Machine-learning estimates for materials that may not exist (not simulated directly)

Compound; Symmetry; Case; Functional; Work function [eV]
Hf2V3Ga4; P21/c; (210) surface; ML-DFT-r2SCAN; 4.27
ScCo6In4Ge2; P6/mmm; (10-11) surface; ML-r2SCAN+rVV10; 4.34
AgRuP; Pnma; (101) surface; ML-DFT-r2SCAN; 4.55
(210)-oriented MnNb7Si4 surface; C2, monoclinic; -; ML-DFT-r2SCAN; 4.11